Machine-learning estimates, not calculations

[surrogate r²SCAN+rVV10] Hf3Ge2(110) [P4/mbm] on Zr2Se(110) [Pnnm]: work per unit area to separate the interface into two free surfaces = 3.21 J/m²
[surrogate r²SCAN+rVV10] Im-3m Fe(110) on R-3m SnSb2Te4(0001) (remark: this method failed a lab check: work of separation): work per unit area to separate the interface into two free surfaces = 1.8 J/m²
[surrogate r²SCAN+rVV10] MgAu(110) [Pm-3m] on MgGeN2(010) [Pna2_1] (remark: this method failed a lab check: work of separation): work per unit area to separate the interface into two free surfaces = 1.85 J/m²
[surrogate r²SCAN+rVV10] P4mm BaTiO3(110) on I41/amd Mg2NF(101): work per unit area to separate the interface into two free surfaces = 1.1 J/m²
[surrogate r²SCAN+rVV10] AlTi4N3(0001) [P6_3/mmc] on Zr3GeO8(001) [I-42m] (remark: this method failed a lab check: work of separation): work per unit area to separate the interface into two free surfaces = 4.24 J/m²
[surrogate r²SCAN+rVV10] PaAs(100) [Fm-3m] on Cu2S(101) [P4_32_12] (remark: this method failed a lab check: work of separation): work per unit area to separate the interface into two free surfaces = 1.33 J/m²
[surrogate r²SCAN+rVV10] P-421c Pd4Se(100) on R-3c Al6Ge5(10-11) (remark: this method failed a lab check: work of separation): work per unit area to separate the interface into two free surfaces = 3.78 J/m²
[surrogate r²SCAN+rVV10] Cmcm TiSi2(021) on R-3m NaHF2(01-12) (remark: this method failed a lab check: work of separation): work per unit area to separate the interface into two free surfaces = 0.44 J/m²